a-Sc24.8Al15.2O60 / ML-r²SCAN+rVV10 (remark: a learned potential made the glass) / formation energy -3.6 eV/atom
amorphous Mg71Ta17Ge12 oxide / ML-r²SCAN+rVV10 (remark: a learned potential made the glass) / formation energy -2.8 eV/atom